Output of a DFT surrogate for materials that may not exist (not simulated directly).

According to ML-DFT (r2SCAN), a NaSbF$_{4}$(100) slab in Cm (from the bulk band edges) has an ionization energy of 7.03 eV.
At the ML-r2SCAN on a learned potential's paths level, Hg diffusing interstitially in Cs$_{4}$Zn$_{2}$Ag$_{6}$HgPd$_{2}$ in R$\bar{3}$m (path: the easiest) shows an E$_{m}$ of 0.46 eV.
At the ML-r2SCAN+rVV10 level, BaCaAl$_{2}$As$_{4}$ in P4/mbm shows a free-carrier plasma frequency of 3.28 eV.
According to ML-r2SCAN+rVV10, rhombohedral InSe (0001) on top of AgCuS (110), lattice match 2 (remark: this method failed a lab check) has an ideal work of separation of 0.37 J/m2.
According to an ML model of a learned potential, melt-quenched amorphous TeO$_{2}$–Ta$_{2}$O$_{5}$ (66.7 mol% TeO$_{2}$, 33.3 mol% Ta$_{2}$O$_{5}$) has a density of 5.49 g/cc.
According to ML-DFT (r2SCAN), La$_{2}$ScRu$_{2}$Pt$_{9}$ in I222 has an estimated VBM–CBM gap of 0.00 eV.
According to ML-hybrid DFT (HSE06), Co on Mg's site in Mg4AlTaO8 in Cmmm (remark: further charges may be stable) has an ε(+1/0) − E$_{v}$ of 1.71 eV.
According to ML-r2SCAN with HSE06 band edges, a film of MgRh on SiGe (001) (remark: this method failed a lab check) has an n-type Schottky barrier of 0.70 eV.
At the ML-HSE06 with spin–orbit coupling level, the junction between GaAs$_{1-x}$Sb$_{x}$ (x = 0.5625) and In$_{0.5625}$Ga$_{0.4375}$As$_{0.125}$Sb$_{0.875}$, (001) orientation, at the in-plane lattice constant of AlSb (remark: this method failed a lab check) shows a conduction band lineup (In$_{0.5625}$Ga$_{0.4375}$As$_{0.125}$Sb$_{0.875}$ measured from GaAs$_{0.4375}$Sb$_{0.5625}$) of 0.17 eV.
At the ML-DFT (r2SCAN) level, amorphous La64Ta18Ca16Si2 oxide (remark: a learned potential made the glass) shows an ε$_{s}$ of 22.8.
According to ML-r2SCANh, Ca$_{2}$OSe in C2/m has a low-frequency dielectric constant of 12.0.
According to ML-hybrid DFT (HSE06), Na$_{7}$BiMg$_{2}$HgTeO$_{12}$ in P2 has an estimated VBM–CBM gap of 2.55 eV.
At the ML-HSE06 with spin–orbit coupling level, the junction between In$_{x}$Ga$_{1-x}$As (x = 0.125) and CdS, (001) orientation, at the in-plane lattice constant of InP (remark: this method failed a lab check) shows a valence band lineup (In$_{0.125}$Ga$_{0.875}$As measured from CdS) of 1.47 eV.
At the ML-DFT (r2SCAN) level, La3Mg2In11Ga7Pt3 in P-6 (remark: without LO-TO splitting) shows a top zone-centre optical mode of 233 cm^-1.
At the ML-r2SCAN+rVV10 level, an AcPdAs$_{2}$(110) slab in I4/mmm shows an E$_{surf}$ of 1.00 J/m2.
At the ML-DFT (r2SCAN) level, Ca$_{3}$La$_{2}$Cd$_{6}$Pd$_{6}$Pt$_{7}$ in P2/m shows an estimated VBM–CBM gap of 0.00 eV.
At the ML-r2SCAN+rVV10 level, Co(0001) on HfO2(110) (polar orthorhombic hafnia structure) (remark: this method failed a lab check) shows an ideal work of separation of 1.76 J/m2.
According to an ML model of the study of a defect (r2SCAN, against HSE06's band edges), In on Sn's site in BeSnP2 in I-42d (remark: further charges may be stable) has a defect formation energy at mid-gap under the most favorable growth conditions of 0.27 eV.
At the ML model of the study of adsorption in HSE06 (starting from r2SCAN's structures) level, a PtTi$_{4}$N$_{3}$(0001) slab in P6$_{3}$/mmc shows a H adsorption energy (HSE06) of -1.26 eV.
According to an ML model of a dielectric-dependent hybrid with spin–orbit coupling, the junction between PbSnO$_{3}$ and Sr$_{x}$Ca$_{1-x}$TiO$_{3}$ (x = 0.5), (001) orientation, at the in-plane lattice constant of AgNbO$_{3}$ (remark: this method failed a lab check) has a valence band lineup (PbSnO$_{3}$ measured from Sr$_{0.5}$Ca$_{0.5}$TiO$_{3}$) of 0.40 eV.
At the ML-r2SCAN+rVV10 level, Al$_{2}$GeSiTe$_{6}$ in Cm shows a conduction-band effective mass of 0.47 m0.
According to ML-r2SCAN with HSE06's shift, amorphous Ge46La13Te41 (remark: a learned potential made the glass; this method failed a lab check) has an estimated Tauc bandgap E$_{g}$ of 0.63 eV.
At the ML-DFT (r2SCAN) level, Co7GaP2 in P321 shows an E$_{form}$ of -0.21 eV per atom.
At the ML-DFT (r2SCAN) level, Sc$_{4}$Se$_{2}$S$_{3}$ in C2/m shows an E$_{form}$ of -2.09 eV per atom.